Properties predicted by machine learning.

At the ML-G0W0 with spin-orbit coupling level, rhombohedral GeAs2Se4 [R-3m] shows an estimated Eg of 0.6 eV.